1. Th2ZnGa3 (space group Fmmm), (111) surface: ML-r2SCAN+rVV10 work function Φ 3.9 eV
2. (011)-oriented Ta5V5Ge6 surface (space group Amm2): ML-r2SCAN meta-GGA work function Φ 4.3 eV
3. (100)-oriented CeNiGa surface (space group Pnma): ML-r2SCAN meta-GGA work function Φ 2.6 eV
4. (001)-oriented LaZr2Cu surface (space group Pnma): ML-r2SCAN meta-GGA work function Φ 3.1 eV
5. (001)-oriented Pd6CuTe surface (space group C2/m): ML-r2SCAN meta-GGA work function Φ 4.7 eV
6. (021)-oriented Ti2Nb4Ge5 surface (space group Ibam): ML-r2SCAN meta-GGA work function Φ 4.2 eV
7. (001)-oriented CaNi4Ge2 surface (space group I4/mcm): ML-r2SCAN meta-GGA work function Φ 3.1 eV
8. (100)-oriented Pt2CuSn surface (space group Fm-3m): ML-r2SCAN meta-GGA work function Φ 4.7 eV